# Surrogate-model predictions

Compound & Method & Remark & Energy per unit area required to separate the layers [J m-2] \\
\hline
bilayer SnBr4O12 & ML-r²SCAN+rVV10 & this method failed a lab check & 0.456 \\
bilayer WLi2S4 & ML-r²SCAN+rVV10 & this method failed a lab check & 0.183 \\
bilayer of ThTeS & ML-r²SCAN+rVV10 & this method failed a lab check & 0.308 \\
bilayer of HfTe2 & ML-r²SCAN+rVV10 & this method failed a lab check & 0.310 \\
bilayer CuI2 (group 166) & ML-r²SCAN+rVV10 & this method failed a lab check & 0.241 \\
bilayer of Sb2Se2S & ML-r²SCAN+rVV10 & this method failed a lab check & 0.297 \\
bilayer HgTlAsI & ML-r²SCAN+rVV10 & this method failed a lab check & 0.331 \\
bilayer of HgCdAsBr & ML-r²SCAN+rVV10 & this method failed a lab check & 0.356 \\